Values estimated by a neural network for possibly hypothetical materials

We ran ML-r2SCAN+rVV10 with HSE06 band edges on monolayer SnS on RuO2(110) (remark: this method failed a lab check) and found that its electron injection barrier is 1.2 eV.
We ran ML-r2SCAN+rVV10 with HSE06 band edges on the Ir(111)/ML MoSe2 junction (remark: this method failed a lab check) and found that its electron injection barrier is 0.9 eV.
When the Sb(0001)/ML WSSe (Se side down) junction is calculated with ML-r2SCAN+rVV10 with HSE06 band edges (remark: this method failed a lab check), the electron injection barrier is 0.8 eV.
When the Td-WTe2/ML Sb2Te3 junction is calculated with ML-r2SCAN+rVV10 with HSE06 band edges (remark: this method failed a lab check), the electron injection barrier is 0.3 eV.
We ran ML-r2SCAN+rVV10 with HSE06 band edges on monolayer SnSe2 on TiN(110) (remark: this method failed a lab check) and found that its electron injection barrier is 0.1 eV.
When the ZrTe2/ML BiOCl junction is calculated with ML-r2SCAN+rVV10 with HSE06 band edges (remark: this method failed a lab check), the electron injection barrier is 0.3 eV.
When the Os(0001)/ML BiOCl junction is calculated with ML-r2SCAN+rVV10 with HSE06 band edges (remark: this method failed a lab check), the electron injection barrier is -0.1 eV.
When the Ni(111)/ML GaTe junction is calculated with ML-r2SCAN+rVV10 with HSE06 band edges (remark: this method failed a lab check), the electron injection barrier is 0.7 eV.